{"formula": "amorphous germanium-silicon-antimony-selenium-sulfur (24 at.% Ge, 10 at.% Si, 28 at.% Sb, 16 at.% Se and 22 at.% S)", "xc": "ML-HSE06", "remark": "a learned potential made the glass", "estimated electronic gap not counting tail states [eV]": 1.67}